Output of a DFT surrogate for possibly hypothetical materials (not simulated directly).

## CH3BrH3AsO2·H2O in P2_1, No. 4
ML-HSE06 results
high-frequency relative permittivity: 2.66

## BaCa(SeO4)2 in R-3, No. 148
ML-HSE06 results
high-frequency relative permittivity: 2.77